Estimated by a model fitted to DFT

ML-r2SCAN+rVV10 gives trigonal CuScS2(11-20) with an antifluorite K2Te(111) overlayer a work of separation W_sep of 0.38 J/m2. ML-r2SCAN+rVV10 predicts that trigonal BaMg2Sb2(0001) with a P-AuBr(001) overlayer has a work of separation W_sep of 0.34 J/m2. ML-r2SCAN+rVV10 predicts that P4/mmm TiAl(001) on I-42d CuBS2(110) (remark: this method failed a lab check: work of separation) has a work of separation W_sep of 3.17 J/m2. ML-r2SCAN+rVV10 gives trigonal Ti2O(10-10) with a CuAu-I-type MnPt(110) overlayer a work of separation W_sep of 4.15 J/m2. ML-r2SCAN+rVV10 predicts that body-centered cubic Li(100) with a cubic Ir(110) overlayer has a work of separation W_sep of 3.76 J/m2. ML-r2SCAN+rVV10 gives orthorhombic PtGe2(010) with a hexagonal PdTe(10-10) overlayer a work of separation W_sep of 1.54 J/m2. ML-r2SCAN+rVV10 gives α-Co2Si(001) with a cubic V3Sb(100) overlayer a work of separation W_sep of 4.32 J/m2. ML-r2SCAN+rVV10 gives cubic BaZrO3(110) with a stannite-type Cu2CdGeTe4(110) overlayer a work of separation W_sep of 0.86 J/m2. ML-r2SCAN+rVV10 predicts that trigonal IrGe4(10-10) with a body-centered cubic Li(110) overlayer has a work of separation W_sep of 2.16 J/m2. ML-r2SCAN+rVV10 predicts that cubic BP(110) with a skutterudite CoSb3(110) overlayer has a work of separation W_sep of 1.77 J/m2. ML-r2SCAN+rVV10 predicts that R-3c Zr3O(10-11) on Pnma Cr3C2(001) has a work of separation W_sep of 3.92 J/m2. ML-r2SCAN+rVV10 gives Fm-3m InTe(110) on Fd-3m MgRh2O4(110) (remark: this method failed a lab check: work of separation) a work of separation W_sep of 2.35 J/m2.